| crystal | theory | mass density [g/cm³] |
|---|---|---|
| amorphous S75Sc25 oxide | an ML model of a learned potential | 2.99 |
| non-crystalline Se-Ga-Si-As (22 at.% Ga, 16 at.% Si and 10 at.% As, balance Se) | an ML model of a learned potential | 4.04 |
| non-crystalline Te-Ge-Ga-Si (36 at.% Ge, 11 at.% Ga and 7 at.% Si, balance Te) | an ML model of a learned potential | 5.06 |
| non-crystalline silicon lanthanum yttrium oxide (Si0.48La0.43Y0.09O1.74) | an ML model of a learned potential | 4.53 |